Crystal  Symmetry  Functional  Result
Pt3Sn(111)/β-silicon nitride-structured Si3N4(0001)  -  ML-r2SCAN+rVV10 with HSE06 band edges  n-type barrier height 4.29 eV
potassium actinium molybdenum oxide (KAcMo2O8)  P-1  ML-DFT-r2SCAN  formation energy -2.65 eV/atom